Neural-network predictions:

Calculations on glassy Hf₀.₃₅La₀.₃₃Al₀.₃₂O₁.₆₇₅ with ML-r2SCAN+rVV10 (remark: a learned potential made the glass) yield a density (d) of 6.59 g/cm^3. With ML-r2SCAN+rVV10, we obtain for amorphous Si61Al23B9Ba7 oxynitride with 48% N (remark: a learned potential made the glass) a density (d) of 3.01 g/cm^3. Calculations on glassy Zn₀.₇₉Ga₀.₁₅In₀.₀₆Ox with ML-r2SCAN+rVV10 (remark: a learned potential made the glass) yield a density (d) of 5.56 g/cm^3. Calculations on glassy lutetium silicon oxynitride (Si/(Lu+Si) = 0.39, N/(N+O) = 0.3) with ML-r2SCAN+rVV10 (remark: a learned potential made the glass) yield a density (d) of 7.05 g/cm^3. With ML-DFT-r2SCAN, we obtain for glassy Zr₀.₇₈Si₀.₁₄N₀.₀₈ (remark: a learned potential made the glass) a density (d) of 6.21 g/cm^3. Calculations on amorphous B51N49 oxynitride with 25% N with ML-r2SCAN+rVV10 (remark: a learned potential made the glass) yield a density (d) of 2.76 g/cm^3. With ML-r2SCAN+rVV10, we obtain for glassy Ge₀.₂₁Te₀.₃₁Se₀.₄₈ (remark: a learned potential made the glass) a density (d) of 4.69 g/cm^3. With ML-r2SCAN+rVV10, we obtain for amorphous Si24As5Ti41S30 (remark: a learned potential made the glass) a density (d) of 3.83 g/cm^3. With ML-r2SCAN+rVV10, we obtain for glassy Ga₀.₈₄Li₀.₁₂Al₀.₀₄O₁.₃₈ (remark: a learned potential made the glass) a density (d) of 4.88 g/cm^3. Calculations on glassy In₀.₇₉Sn₀.₁₃Si₀.₀₈O₁.₆ with ML-r2SCAN+rVV10 (remark: a learned potential made the glass) yield a density (d) of 6.52 g/cm^3. With ML-r2SCAN+rVV10, we obtain for glassy Ta₀.₄Zr₀.₃₉Ba₀.₂₁O₁.₉₉ (remark: a learned potential made the glass) a density (d) of 6.45 g/cm^3. With ML-r2SCAN+rVV10, we obtain for glassy Zr₀.₆₈Y₀.₃₂O₁.₈₄ (remark: a learned potential made the glass) a density (d) of 5.42 g/cm^3. With ML-r2SCAN+rVV10, we obtain for glassy aluminum lanthanum oxynitride (La/(Al+La) = 0.33, N/(N+O) = 0.81) (remark: a learned potential made the glass) a density (d) of 4.56 g/cm^3. With ML-r2SCAN+rVV10, we obtain for glassy Sc₀.₄₅La₀.₃₈Ta₀.₁₇O₁.₆₇ (remark: a learned potential made the glass) a density (d) of 5.86 g/cm^3. Calculations on amorphous Hf68Cu28Nb4 oxide with ML-r2SCAN+rVV10 (remark: a learned potential made the glass) yield a density (d) of 8.64 g/cm^3. With ML-r2SCAN+rVV10, we obtain for glassy silicon barium oxynitride (Ba/(Si+Ba) = 0.1, N/(N+O) = 0.77) (remark: a learned potential made the glass) a density (d) of 3.28 g/cm^3. Calculations on glassy La₀.₅₅Al₀.₂₄Hf₀.₂₁O₁.₆₀₅ with ML-r2SCAN+rVV10 (remark: a learned potential made the glass) yield a density (d) of 6.33 g/cm^3. With ML-r2SCAN+rVV10, we obtain for amorphous Pb22As20S26Ga32 (remark: a learned potential made the glass) a density (d) of 5.72 g/cm^3. With ML-r2SCAN+rVV10, we obtain for glassy Sc₀.₈₆Si₀.₁₄O₁.₅₇ (remark: a learned potential made the glass) a density (d) of 3.64 g/cm^3. With ML-DFT-r2SCAN, we obtain for melt-quenched amorphous Zr₀.₆₈Si₀.₁₉B₀.₁₃ (remark: a learned potential made the glass) a density (d) of 5.93 g/cm^3. Calculations on glassy In₀.₁₃Ge₀.₄₁Te₀.₁S₀.₃₆ with ML-r2SCAN+rVV10 (remark: a learned potential made the glass) yield a density (d) of 4.57 g/cm^3. With ML-r2SCAN+rVV10, we obtain for amorphous Al44Hf31Si25 oxynitride with 11% N (remark: a learned potential made the glass) a density (d) of 5.25 g/cm^3. With ML-r2SCAN+rVV10, we obtain for amorphous Mg87Se10Nb3 oxide (remark: a learned potential made the glass) a density (d) of 3.40 g/cm^3. Calculations on amorphous Zn41Al27S16In16 oxide with ML-r2SCAN+rVV10 (remark: a learned potential made the glass) yield a density (d) of 4.58 g/cm^3. Calculations on glassy In₀.₄₃Hf₀.₂₈Pb₀.₁₉Ga₀.₁O₁.₅₄₅ with ML-r2SCAN+rVV10 (remark: a learned potential made the glass) yield a density (d) of 7.77 g/cm^3. With ML-r2SCAN+rVV10, we obtain for glassy Ga₀.₅Ti₀.₅O₁.₇₅ (remark: a learned potential made the glass) a density (d) of 4.48 g/cm^3. With ML-r2SCAN+rVV10, we obtain for glassy Hf₀.₆₉Ta₀.₂₂Ti₀.₀₆P₀.₀₃O₂.₁₂₅ (remark: a learned potential made the glass) a density (d) of 8.55 g/cm^3. Calculations on glassy Si₀.₈₃Y₀.₁W₀.₀₇O₂.₀₂ with ML-r2SCAN+rVV10 (remark: a learned potential made the glass) yield a density (d) of 2.85 g/cm^3. With ML-r2SCAN+rVV10, we obtain for amorphous Hf40W34La26 oxide (remark: a learned potential made the glass) a density (d) of 7.21 g/cm^3. Calculations on glassy Zn₀.₅₈Lu₀.₂₇Si₀.₁₅O₁.₂₈₅ with ML-r2SCAN+rVV10 (remark: a learned potential made the glass) yield a density (d) of 6.28 g/cm^3. Calculations on glassy Zn₀.₄₁Sn₀.₂₂In₀.₂Y₀.₁₇O₁.₄₀₅ with ML-r2SCAN+rVV10 (remark: a learned potential made the glass) yield a density (d) of 6.11 g/cm^3. With ML-DFT-r2SCAN, we obtain for glassy Mo₀.₄W₀.₁₃N₀.₄₇ (remark: a learned potential made the glass) a density (d) of 9.68 g/cm^3.